At the ML-r2SCAN+rVV10 level, amorphous Si70Mg20Ba10 oxide (remark: a learned potential made the glass) shows a ρ of 2.8 g/cc. At the ML-HSE06 level, NdYb3S6 (P21/m) (remark: 4f levels left out) shows an estimated band gap of 1.5 eV.